Surrogate-model predictions

{"compound": "Ta2Si(112) on SrMg2Bi2(10-11)", "method": "ML-estimated r2SCAN+rVV10", "remark": "this method failed a lab check: work of separation", "work of separation per unit area [J/m^2]": 1.76}
{"compound": "Hf5Te4(110) on NiS(11-20)", "method": "ML-estimated r2SCAN+rVV10", "work of separation per unit area [J/m^2]": 1.51}
{"compound": "SiTe2(0001) on RbCaF3(100)", "method": "ML-estimated r2SCAN+rVV10", "remark": "this method failed a lab check: work of separation", "work of separation per unit area [J/m^2]": 0.22}
{"compound": "Co2AlSi2(0001) on YCuS2(100)", "method": "ML-estimated r2SCAN+rVV10", "remark": "this method failed a lab check: work of separation", "work of separation per unit area [J/m^2]": 0.8}